Surrogate-model predictions

[ML-estimated HSE06] β-Si3N4 (space group P63/m), Hf on Si's site next to a vacancy of Si: association energy (Hf_Si (q = 0) + V_Si (q = -2) ⇌ (Hf_Si–V_Si) (q = -2), energy released on pairing) = 1.35 eV
[surrogate HSE06] bixbyite In2O3 (space group Ia-3), Li on In's site next to interstitial K: association energy (Li_In (q = 0) + K_i (q = +1) ⇌ (Li_In–K_i) (q = +1), energy released on pairing) = 0.82 eV